Machine-learning estimates, not calculations

Fm-3m Co(111) on Pm-3m BaNbO3(111) by ML-r²SCAN+rVV10 → W_sep 3.2 J/m2
SrTiO3(110) covered by Zr3Te(100) by ML-r²SCAN+rVV10 (remark: this method failed a lab check: work of separation) → W_sep 2.2 J/m2
NiS(10-11) covered by TiSe(10-10) by ML-r²SCAN+rVV10 → W_sep 1.4 J/m2
Cu3TaSe4(100) covered by ErAs(100) by ML-r²SCAN+rVV10 (remark: this method failed a lab check: work of separation) → W_sep 1 J/m2